Machine-learning estimates, not calculations

{"formula": "pyrite-type PdSb2 (100) grown on hexagonal Ta2GaC (0001)", "xc": "estimated r2SCAN+rVV10", "work of separation [J/m²]": 2.83}
{"formula": "orthorhombic AuSn4 (001) grown on tetragonal MgH2 (110)", "xc": "estimated r2SCAN+rVV10", "remark": "this method failed a lab check: work of separation", "work of separation [J/m²]": 0.49}
{"formula": "cubic PrH2 (111) grown on tetragonal CuGaSe2 (101)", "xc": "estimated r2SCAN+rVV10", "remark": "this method failed a lab check: work of separation", "work of separation [J/m²]": 1.32}
{"formula": "face-centered cubic Pd (110) grown on orthorhombic ScSi (010)", "xc": "estimated r2SCAN+rVV10", "work of separation [J/m²]": 4.81}
{"formula": "hexagonal AuSn (10-10) grown on trigonal Ti6O (10-10)", "xc": "estimated r2SCAN+rVV10", "work of separation [J/m²]": 3.25}
{"formula": "P-4m2 InGaSb2(100) [zincblende (110)] on C2/m Zn2V2O7(021)", "xc": "estimated r2SCAN+rVV10", "work of separation [J/m²]": 0.76}
{"formula": "hexagonal VP (10-10) grown on fcc Cu (100)", "xc": "estimated r2SCAN+rVV10", "work of separation [J/m²]": 2.64}
{"formula": "trigonal HfS2 (0001) grown on rhombohedral GeTe (11-20)", "xc": "estimated r2SCAN+rVV10", "work of separation [J/m²]": 0.3}
{"formula": "cubic TaIr3 (111) grown on cubic LaRh2 (111)", "xc": "estimated r2SCAN+rVV10", "work of separation [J/m²]": 3.76}
{"formula": "hexagonal TiB2 (0001) grown on orthorhombic AlGaN2 (010) [wurtzite (10-10)]", "xc": "estimated r2SCAN+rVV10", "remark": "this method failed a lab check: work of separation", "work of separation [J/m²]": 4.26}
{"formula": "α-Ti3AlC2 (0001) grown on 1T-PtTe2 (0001)", "xc": "estimated r2SCAN+rVV10", "work of separation [J/m²]": 2.53}
{"formula": "C11b TaNi2 (110) grown on CrB-type TaB (010)", "xc": "estimated r2SCAN+rVV10", "work of separation [J/m²]": 5.55}
{"formula": "cubic ScPd3 (111) grown on cubic Tl2PtCl6 (100)", "xc": "estimated r2SCAN+rVV10", "remark": "this method failed a lab check: work of separation", "work of separation [J/m²]": 0.87}
{"formula": "Ca (001)/Sn-terminated Zr2SnC (0001) (211 MAX structure) interface", "xc": "estimated r2SCAN+rVV10", "remark": "this method has passed no lab check, and failed one on pairs that react", "work of separation [J/m²]": 2.3}
{"formula": "P213 CoSi(100) on P63/mmc Co(10-11)", "xc": "estimated r2SCAN+rVV10", "work of separation [J/m²]": 4.11}
{"formula": "tetragonal Sn (101) grown on H-phase Ti2AlN (0001)", "xc": "estimated r2SCAN+rVV10", "work of separation [J/m²]": 3.33}